Estimated by a model fitted to DFT

{"compound": "Pmmn Ag3Sn(100) on Pm-3n V3Ge(111)", "method": "ML-estimated r2SCAN+rVV10", "work of separation (WoS) [J/m2]": 2.7}
{"compound": "film of orthorhombic Si2N2O (110) on rhombohedral InBO3 (10-11)", "method": "ML-estimated r2SCAN+rVV10", "work of separation (WoS) [J/m2]": 1.7}
{"compound": "film of cubic C (100) on rhombohedral KErS2 (10-14)", "method": "ML-estimated r2SCAN+rVV10", "work of separation (WoS) [J/m2]": 0.8}
{"compound": "film of cubic LaTe (100) on CsCl-type SmRh (110)", "method": "ML-estimated r2SCAN+rVV10", "work of separation (WoS) [J/m2]": 1.5}
{"compound": "film of orthorhombic Ir2Si (001) on orthorhombic Ta3N5 (001)", "method": "ML-estimated r2SCAN+rVV10", "remark": "this method failed a lab check: work of separation", "work of separation (WoS) [J/m2]": 2.4}
{"compound": "film of bcc Ta (110) on orthorhombic LaScO3 (100)", "method": "ML-estimated r2SCAN+rVV10", "remark": "this method failed a lab check: work of separation", "work of separation (WoS) [J/m2]": 2.1}
{"compound": "film of cubic BaMoO3 (100) on tetragonal CuAl2 (110)", "method": "ML-estimated r2SCAN+rVV10", "work of separation (WoS) [J/m2]": 2.2}
{"compound": "film of cubic InAs (110) on tetragonal AlInAs2 (001) [zincblende (100)]", "method": "ML-estimated r2SCAN+rVV10", "work of separation (WoS) [J/m2]": 0.6}